Surrogate-model predictions

F-43m ZnS(100) on Cmcm La3TaO7(100) was studied in surrogate r2SCAN+rVV10, where its work of separation equals 1.66 J/m².
the tin(100)–magnesium titanate (0001) interface was studied in surrogate r2SCAN+rVV10 (remark: this method failed a lab check: a work of adhesion's change between two substrates), where its work of separation equals 0.56 J/m².
cobalt monogermanide (100) on top of strontium oxide (100) was studied in surrogate r2SCAN+rVV10 (remark: this method failed a lab check: work of separation), where its work of separation equals 1.21 J/m².
Within surrogate r2SCAN+rVV10, platinum(100) on top of bismuth(0001) is found to have a work of separation of 2.5 J/m².
Within surrogate r2SCAN+rVV10, the rhodium(001)–niobium nitride (001) interface (remark: this method has passed no lab check, and failed one on pairs that react) is found to have a work of separation of 3.67 J/m².
Within surrogate r2SCAN+rVV10, Fd-3m YPt2(111) on P4/mmm NbIr(110) is found to have a work of separation of 4.19 J/m².
Within surrogate r2SCAN+rVV10, the sodium(110)–tantalum carbide (110) interface (remark: this method has passed no lab check, and failed one on pairs that react) is found to have a work of separation of 1.83 J/m².
tantalum disilicide (10-10) on top of Zr2InN(10-10) was studied in surrogate r2SCAN+rVV10, where its work of separation equals 2.77 J/m².